Approximate values from a learned model for real and hypothetical materials (not calculations)

Calculations on AsRbS₄Si in P2₁2₁2₁ (evaluated at temperature T = 300 K) with ML-r2SCAN+rVV10 yield a lattice contribution to thermal conductivity in the isotopically pure limit of 0.65 W/m-K.